ML-r2SCAN+rVV10 predicts that YNi2Si2 (I4/mmm, #139) has a Young's modulus (Y) of 207 GPa.
ML-DFT-r2SCAN predicts that SrPtAg (P63/mmc, #194) has a Young's modulus (Y) of 66 GPa.